Machine-learning estimates, not calculations

α-quartz SiO2, Si vacancy next to a Na_i interstitial
functional: ML-estimated HSE06
binding energy for E_F pinned at the conduction band's bottom: 3.38 eV

m-ZrO2, Zr on the O sublattice as a nearest neighbour of an interstitial Mn atom
functional: ML-predicted HSE06
remark: shallow levels aren't counted
ε(0/-1) above the valence band maximum: 4.43 eV

2H-MoS2, Re_Mo-Be_i pair
functional: ML-predicted HSE06
binding energy in the neutral charge state: 0.24 eV

cubic GaP, complex of C at a site normally held by P and In at a site normally held by Ga at nearest-neighbour separation
functional: ML-predicted HSE06
Fermi-level-dependent binding energy at mid-gap: 0.09 eV

silicon, Ag on Si's site next to Ge on Si's site
functional: surrogate HSE06
remark: shallow levels aren't counted
E(0/-1) − E_VBM: 0.79 eV

α-Al2O3, Ca_Al-Cl_i pair
functional: ML-estimated HSE06
charge-conserving binding energy for Ca_Al(+1) + Cl_i(+2) → Ca_Al–Cl_i(+3): 0.42 eV

zinc-blende SiGe (F-43m), I occupying one Ge site and B occupying one Si site on neighbouring sites, an ordered alloy
functional: ML-estimated HSE06
remark: shallow levels aren't counted
transition level above valence band (+1/0): 0.83 eV

C (Fd-3m), first-neighbour pair formed by Mo substituting for C and the Cr interstitial
functional: ML-HSE06
remark: shallow levels aren't counted
transition level above valence band (+3/+2): 0.55 eV

β-Si3N4, S_N bound to a nearest-neighbour N vacancy [0]
functional: estimated HSE06
migration barrier: 5.27 eV

ZnSe (F-43m), mobile interstitial Ru [+3], zinc-blende
functional: estimated r2SCAN
energy barrier for diffusion (excluding formation): 1.07 eV

HfO2 (Pca21), Zr substituting for Hf with an interstitial H atom as its nearest neighbour
functional: ML-estimated HSE06
remark: shallow levels aren't counted
transition level above valence band (+1/-1): 3.99 eV

wurtzite AlN (P63mc), nearest-neighbor pair of interstitial Be and Mg in place of one Al atom
functional: surrogate HSE06
binding energy associated with Mg_Al(-1) + Be_i(+2) → Mg_Al–Be_i(+1): 1.62 eV